Please note that all values here are machine-learned estimates of the indicated method's results, not actual calculations or measurements. Some random noise has been added.

Property: vacancy-dopant cluster binding energy (amount by which the neutral cluster lies below all its isolated neutral parts); system: the BBi3V complex in diamond cubic Si; surrogate HSE06 value: 6.2 eV.
System: a defect pair of a La substitutional on Si and an Y substitutional on Ge in zincblende SiGe (F-43m, ordered mixed crystal); functional: surrogate HSE06; binding energy (positive if they attract) (between neutral defects): 2.2 eV.
The table lists the surrogate HSE06 binding energy of the complex for neutral pair from neutral constituents (positive means attraction) for a complex of a substitutional Hf impurity and a substitutional W impurity in α-Ge as 1.18 eV.
Note that the surrogate HSE06 E_bind for neutral pair from neutral constituents (positive = bound) for a substitutional Cl atom complexed with a substitutional Cr atom (Cl_Si–Cr_Si) in diamond cubic silicon (Fd3̄m, No. 227) is 2.36 eV.
Surrogate HSE06 | the (Cu_i + Pt_i) complex in diamond-cubic germanium | binding energy E_b for neutral defects (positive means attraction) | 0.9 eV
The binding energy (positive if they attract) (between neutral defects) that surrogate HSE06 assigns to S on Si's site next to interstitial B in zinc-blende SiGe (F-43m, an ordered alloy) is about 2.7 eV.
Modelling substitutional La next to interstitial Mn (La_Si–Mn_i) in diamond cubic silicon with surrogate HSE06, one finds that the binding energy (positive if they attract) (between neutral defects) is 2.72 eV.
Note on a vacancy decorated with three Al on adjacent substitutional sites in diamond cubic silicon (Fd3̄m) with an interstitial molybdenum atom attached: trap binding energy (last interstitial only, all species neutral, positive if trapped) with surrogate HSE06 is 2.48 eV.
Surrogate HSE06 puts the interstitial-to-cluster binding energy for diamond cubic Si containing a single platinum interstitial attached to the vacancy-centred Zn3V cluster (remark: all defects neutral) at about 2.43 eV.
With the surrogate HSE06 functional, the binding energy (positive if they attract) (between neutral defects) for As on Si's site next to B on Ge's site in zinc-blende SiGe (F-43m, an ordered alloy) works out to about 1.1 eV.
We report the surrogate HSE06 complex binding energy (neutral defects, energy released on pairing) for aluminum on the germanium site complexed with the vanadium interstitial in zinc-blende SiGe (an ordered alloy) as 1.33 eV.
When Fe on Si's site next to Se on Si's site in diamond cubic Si (Fd-3m) is treated with surrogate HSE06, the E_bind (neutral defects, positive means attraction) is 1.8 eV.
When the Agᵢ-Oᵢ associate in diamond-cubic germanium is treated with surrogate HSE06, the binding energy Eb (neutral pair from neutral constituents, positive if bound) is 0.4 eV.
In surrogate HSE06, the binding energy of the complex (> 0 is attractive) for neutral defects associated with interstitial Mo next to interstitial Nb in diamond cubic Si (Fd-3m) is 0.9 eV.
Going by surrogate HSE06, the interstitial-to-cluster binding energy for one hafnium atom in an interstitial position held at a vacancy with four Bi on neighbouring lattice sites in Si-I (remark: all defects neutral) should be about 0.5 eV.
The incremental binding energy (separate cluster and interstitial minus the combined complex, all neutral) for the complex formed when an extra sulfur atom between lattice sites joins a cluster of one P substituted next to a vacancy in Si, according to surrogate HSE06, is 4.9 eV.
When Ni on Si's site next to interstitial B in diamond cubic Si (Fd-3m) is treated with surrogate HSE06, the E$_b$ for neutral defects (isolated defects minus complex) is 3.7 eV.
As for a vacancy with one S on neighbouring lattice sites in diamond-cubic Ge after capturing an interstitial zirconium atom, the interstitial binding energy (relative to the existing neutral cluster and a distant neutral interstitial, positive if bound) with surrogate HSE06 comes out at about 3.4 eV.
